Estimates from a network trained on simulations.

With ML-r²SCAN+rVV10, we obtain for gold(001) on a Ca-terminated calcium zirconate (010) substrate (remark: this method failed a lab check) an ideal work of separation of 0.93 J/m2.

With ML-r²SCAN, we obtain for a (10-12) slab of potassium scandium tungsten oxide (KScW2O8) [P-3m1] (from the bulk band edges) an ionisation energy of 8.19 eV.